Estimates, from a fitted model

Columns: ML-estimated shear modulus G [GPa]; ML-estimated highest phonon frequency ω_max [wavenumbers]
Cu0.0592Zn0.6808Fe0.18Mg0.08Al2O4 100 817
Al2BaIn2O7 48.0 840
W2TaYO8 82 857
Cu2Ga0.11Ge0.89Se3 21.9 287
ScNi4.5Sn0.5 71 299
Pt3Se2S 31.2 403
Eu4As2Se 28.2 174
Pr0.92Nd0.08 15.1 127
Co5YRb 28.6 281
Hg9LuS3ClO22 17.2 1185
Ta0.98Sr0.02C0.98 217 602
Ti0.25Hf0.75 48.6 159
Ti3Si0.56Ge0.44C2 135 682
PdCoCr 78 256
SnZr2CsBr8Cl3 7.2 300
Fe0.9Mn2.1C 88 645